ML-DFT-r2SCAN gives the (11-20) surface of CsNi2S3 (space group P-3m1) a r²SCAN adsorption energy of H of -0.28 eV.

ML-BEEF-vdW, on RPBE's structures predicts that La4Pd2N (11-1) (space group C2/m) has a H adsorption energy (BEEF-vdW) of -0.73 eV.

ML-RPBE gives PaVTe3 (121) (space group Pnma) a DFT-RPBE adsorption energy E_ads of O of -1.86 eV.

ML-RPBE gives Ti2CB (21-30) (space group P6_3/mmc) a DFT-RPBE adsorption energy E_ads of N of -2.07 eV.

ML-RPBE predicts that the (10-17) surface of Zn2GeTeSeS (space group R-3m) has a CO adsorption energy (RPBE) of -0.17 eV.

ML-RPBE gives NiAl5 (11-20) (space group P-62m) a DFT-RPBE adsorption energy E_ads of H of -0.07 eV.

ML-DFT-r2SCAN predicts that Ti4Au3Ga (001) (space group Pmmm) has a r²SCAN adsorption energy of H of -0.48 eV.

ML-DFT-r2SCAN predicts that Bi2Te2O5(TeO3)2 (210) (space group P2_1/c) has an adsorption energy of CO calculated with the r²SCAN functional of -0.40 eV.

ML-RPBE gives HoRh2Ge (101) (space group Pnma) a CH3 adsorption energy (RPBE) of 0.46 eV.

ML-RPBE gives rubidium vanadyl phosphate (110) (space group P2_12_12_1) a DFT-RPBE adsorption energy E_ads of O of 1.14 eV.

an ML model of the study of adsorption in HSE06+D4 (starting from r²SCAN's structures) gives CaAg2S2 (0001) (space group P3_221) an E_ads of CO (HSE06+D4) of -0.52 eV.

an ML model of the study of adsorption in HSE06 (starting from r²SCAN's structures) gives SrLaB12 (111) (space group P4/mmm) a HSE06 adsorption energy of F of -1.80 eV.

ML-RPBE gives Ba3Zn4Ga4 (103) (space group Immm) a DFT-RPBE adsorption energy E_ads of O of -1.26 eV.

an ML model of the study of adsorption in HSE06+D4 (starting from r²SCAN's structures) predicts that Ir6Pd2N8Br3 (001) (space group P-1) has a ΔE_S* (HSE06+D4) of 0.32 eV.

an ML model of the study of adsorption in HSE06 (starting from r²SCAN+rVV10's structures) gives Ba3ZnGa (132) (space group Cmcm) an energy of adsorption of HCOO from the Heyd–Scuseria–Ernzerhof (HSE06) functional of -3.17 eV.

ML-DFT-r2SCAN gives Cu3O2 (01-18) (space group R-3m) a r²SCAN adsorption energy of F of 0.17 eV.